Compound, Symmetry, Case, Theory, Remark, Result
LaSe(100) [Fm-3m] on a MgAu(100) [Pm-3m] substrate, -, -, ML-r2SCAN+rVV10, this method failed a lab check, work of separation 1.67 J/m²
monoclinic ordered Ba0.5Sr0.5SnSe2, P2/m, (111)-oriented surface, ML-r2SCAN+rVV10, -, ionization energy 4.11 eV
orthorhombic SrRhBi2, Immm, -, ML-DFT-r2SCAN, -, shear modulus 24.6 GPa
trigonal Mg4HgCd4S9, P3m1, -, ML-r2SCAN+rVV10, -, static permittivity 8.7
tetragonal KPa2O5F, P4/mmm, -, ML-DFT-HSE06, -, electronic permittivity 3.51
rhombohedral BaGe7P12, R-3, -, "ML-r2SCAN+rVV10, quasi-harmonic to first order", -, mean linear thermal expansion at 300 K by r2SCAN 8.1 10⁻⁶/K
ZrN(100) [Fm-3m]/AlP(110) [F-43m] interface, -, -, ML-r2SCAN+rVV10 with HSE06 band edges, this method failed a lab check, electron barrier 0.80 eV
orthorhombic Sr3CaSb2S, Immm, (110)-oriented surface, ML-DFT-r2SCAN, -, ionization energy 2.98 eV
tetragonal CoIn2N3, P-4m2, (116)-oriented surface, ML-DFT-r2SCAN, -, surface energy 1.33 J/m2
rhombohedral Y4Zr3Ta3Ga2, R-3m, -, ML-DFT-r2SCAN, -, plasma frequency 2.54 eV
orthorhombic (GeH8N5)(Ge4N5), Pmc21, -, ML-DFT-r2SCAN, -, static permittivity 5.99
CsK2Sn2Cl7, Imm2, -, ML-r2SCAN+rVV10, -, hole mass 0.313 m_e
NbAs(001) [I41md]/CdCl2(0001) [R-3m] interface, -, -, ML-r2SCAN+rVV10 with HSE06 band edges, this method failed a lab check, electron barrier 0.56 eV
orthorhombic ZrGeSi, Cmcm, "neutral Ge vacancy (V_Ge), Ge-rich", ML-DFT-r2SCAN, -, defect formation energy 1.12 eV
hexagonal scandium (Sc), P63/mmc, single palladium impurity atom, ML-DFT-r2SCAN, -, heat of solution from its element -1.13 eV
KNiF3(100) [Pm-3m] on a Ge2Sb2Te5(0001) [P-3m1] substrate, -, -, ML-r2SCAN+rVV10, this method failed a lab check, work of separation 0.43 J/m²